Task: estimate the ML-r2SCAN result for HgZnS2 (space group Pna21).
Answer: largest longitudinal piezoelectric modulus d 7 pC/N